Learned estimates of DFT results for real and hypothetical materials

According to ML-r2SCAN with HSE06 band edges, Mn3GaC on Si(001) (remark: this method failed a lab check) has an electron Schottky barrier of 0.45 eV.